Surrogate-model predictions

Formula, Space group, System, Theory, Remark, Result
cubic BAs, #216, vacancy–Na complex (Va_{B}–Na_{i}), ML-estimated HSE06, -, "complex binding energy (Va_{B} (q = -1) + Na_{i} (q = +1) -> (Va_{B}–Na_{i}) (q = 0), positive = bound) 1.4 eV"
monoclinic ZrO2, -, Cu–H complex (Cu_{Zr}–H_{i}), ML-predicted HSE06, -, "complex binding energy (neutral defects, positive = bound) 5.01 eV"
4H-SiC, -, pair made of a Zn dopant on a C site and an interstitial vanadium atom, estimated HSE06, shallow levels aren't counted, (0/+) donor level above the valence band 1.64 eV
InP (indium phosphide), #216, "Pt_{i} migration, zinc-blende, q=+1", ML-estimated r²SCAN, -, migration barrier 0.6 eV